ML estimates

compound	space group	system	theory	remark	result
SrZnO₂	Pnma	H in an interstitial position, in the growth that favours it most	ML-r²SCAN with HSE06 band edges	further charges may be stable	formation energy with Fermi level in mid gap 0.61 eV
amorphous gallium-iron-nitrogen-hydrogen (24 at.% Ga, 12 at.% Fe, 11 at.% N and 53 at.% H, mass density 1.940 g cm⁻³)	-	-	ML-r²SCAN+rVV10	a learned potential made the glass	formation energy -0.13 eV/atom
Sr2NiIn2	C2/m	-	ML-r2SCAN	-	plasma frequency 3.17 eV
a-HfO₂ covered by largely disordered lutetium	-	-	ML-r2SCAN	a learned potential made the glass; this method failed a lab check	effective work function 3.39 eV
Y₂Pd₃IrAl₄	P4̄m2	-	ML-r2SCAN	-	formation energy -0.93 eV/atom
C₁₅H₁₆N₂	Pnma	-	ML-HSE06	-	electronic permittivity 2.80
LiBaAlTe₃	Cmcm	-	ML-r²SCAN and PBEsol+U	-	static dielectric constant 15.1
monolayer BiOBr on Ta2Se	-	-	ML-r²SCAN+rVV10 with HSE06 band edges	this method failed a lab check	electron barrier -0.41 eV
Mn₂Ti₃Pb(PO₄)₆	R3	-	ML-HSE06	-	shear modulus 52 GPa
trigonal silica(101̄0) with a rhombohedral lanthanum aluminate (112̄0) overlayer	-	-	ML-r²SCAN+rVV10 with HSE06 band edges	-	valence offset (film less substrate) 1.74 eV
ZnGa2SiN4	Pmn21	-	ML-r2SCAN	-	mean electron effective mass 0.258 m_e
ZnGa(CN₂)N	Pmc2₁	-	ML-r2SCAN	-	bulk modulus 136 GPa
Fm-3m NaCl(110) on R3m GeTe(11-20)	-	-	ML-r²SCAN+rVV10 with HSE06 band edges	-	valence offset (film less substrate) -3.42 eV
Pmna PdP2O6(010) on Fm-3m PbSe(100)	-	-	ML-r²SCAN+rVV10 with HSE06 band edges	-	valence offset (film less substrate) -2.56 eV
CaSnO₃	R3̄c	at 300 K	ML-r2SCAN	-	isotopically pure lattice thermal conductivity 5.8 W/(m K)
YSc3Se6	P21/m	Zr on Sc's site	ML-r²SCAN with HSE06 band edges	further charges may be stable	transition level above valence band (+1/0) 1.13 eV
Ru3V on amorphous SiO2	-	-	ML-r2SCAN	a learned potential made the glass; this method failed a lab check	effective work function 4.27 eV
tungsten diselenide (0001) with a sodium sulfide (111) overlayer, lattice match 2	-	-	ML-r²SCAN+rVV10 with HSE06 band edges	-	valence offset (film less substrate) 0.02 eV
SrCu5Zn7	Imm2	(130) surface	ML-r2SCAN	-	work function 3.60 eV
amorphous Ho0.9Nb0.1O2.05 on GaN	-	-	ML-r²SCAN with hybrid band edges	a learned potential made the glass; this method failed a lab check; 4f levels left out	electron barrier 1.46 eV
RbK₂AsO₄	I4̄2m	-	ML-r2SCAN	-	hole mass 8.4 m_e
a-Ho₀.₈Ge₀.₂O₁.₆ on 4H-SiC	-	-	ML-r²SCAN with hybrid band edges	a learned potential made the glass; this method failed a lab check; 4f levels left out	electron barrier 0.13 eV
Fm-3m PbSe(111) on Pmmn RuB2(001), fit 3	-	-	ML-r²SCAN+rVV10	this method failed a lab check	work of separation 1.60 J/m²
Al3Si on amorphous SiO2	-	-	ML-r2SCAN	a learned potential made the glass; this method failed a lab check	effective work function 3.90 eV
Ti₇Cu₂Re₂Ge₄Ir₆	Pm3̄m	-	ML-r2SCAN	-	predicted band gap 0.00 eV
Y8Cu	Fmmm	-	ML-r2SCAN	-	plasma frequency 1.89 eV
(211) GdAg surface	Pm3̄m	-	ML-r2SCAN	-	work function 3.08 eV
(301) anti-K2NiF4-type Ca₄P₂O surface	-	from the bulk band edges	ML-r²SCAN+rVV10	-	ionization energy 2.47 eV
zirconium diselenide (0001) with a niobium pentoxide (100) overlayer	-	-	ML-r²SCAN+rVV10 with HSE06 band edges	-	valence offset (film less substrate) -2.63 eV
magnesium oxide (100) with an indium fluoride (011̄2) overlayer	-	-	ML-r²SCAN+rVV10 with HSE06 band edges	-	valence offset (film less substrate) -3.90 eV
(101̄4) CoBO₃ surface	R3̄c	-	an ML model of the study of adsorption in HSE06+D4 (starting from r²SCAN's structures)	-	adsorption energy of NH3 by HSE06+D4 -2.14 eV
orthorhombic strontium zirconate (010) deposited on thorium oxysulfide (001)	-	-	ML-r²SCAN+rVV10	this method failed a lab check	work of separation 0.98 J/m²